ML estimates for real and hypothetical materials (not first-principles results).

crystal & symmetry & system & method & surface energy per unit area [J/m²] \\
\hline
K3P & P63/mmc & (21-30) surface & ML-r2SCAN+rVV10 & 0.33 \\